Estimated by a model fitted to DFT

bixbyite In2O3 [Ia-3], Sb on the In sublattice as a nearest neighbour of Mg substituting for In by ML-predicted HSE06 -> binding energy with pair and constituents neutral 2.69 eV
monoclinic HfO2, As atom occupying a Hf site next to P in place of one Hf atom by ML-HSE06 -> reaction energy gain for As_Hf(-1) + P_Hf(+1) → As_Hf–P_Hf(0) 0.83 eV
quartz-type GeO2, Ba on Ge's site next to a vacancy of O by ML-HSE06 -> binding energy of the complex formed via Ba_Ge(-1) + v_O(0) → Ba_Ge–v_O(-1) 2.78 eV
wurtzite GaN, Be interstitial and the Zr-on-Ga substitution on neighbouring sites by surrogate HSE06 -> binding energy associated with Zr_Ga(+1) + Be_i(+2) + 2 e⁻ → Zr_Ga–Be_i(+1) -0.08 eV
zinc-blende GaSb, Ba at a Ga site paired with a Mn atom at an interstitial site by ML-estimated HSE06 -> binding energy (positive if they attract) (Ba_Ga(-1) + Mn_i(+1) → Ba_Ga–Mn_i(0)) 0.44 eV
monoclinic ZrO2 [P21/c], complex of Hf at a site normally held by Zr and Cl at an interstitial site at nearest-neighbour separation by surrogate HSE06 -> pair binding energy at total charge +2 0.05 eV
CuAu-I ordered InGaAs2 [P-4m2], nearest-neighbor pair of sulfur in place of one arsenic atom and a nitrogen atom occupying an arsenic site, an ordered alloy by surrogate HSE06 -> binding energy for all-neutral constituents 0.01 eV
crystalline InGaZnO4, with Ga and Zn ordered in rows, O on In's site next to Sr on In's site by ML-HSE06 -> fixed-charge binding energy (q = -2) 0.51 eV
quartz (SiO2) [P3221], Sn-on-Si substitution with substitutional P on the O site as its nearest neighbour by ML-HSE06 -> energy lowering upon pairing, P_O(+2) + Sn_Si(0) → P_O–Sn_Si(+2) 2.04 eV
zinc-blende BAs, C on B's site next to interstitial F by ML-HSE06 -> binding energy for all-neutral constituents 2.31 eV
α-Al2O3, vacancy left by a missing O atom as a nearest neighbour of an interstitial Ni atom by ML-estimated HSE06 -> pair binding energy at total charge +2 1.1 eV
germanium, Zn in place of one Ge atom beside Bi at a Ge site by ML-HSE06 -> binding energy associated with Bi_Ge(+1) + Zn_Ge(-2) → Bi_Ge–Zn_Ge(-1) 0.8 eV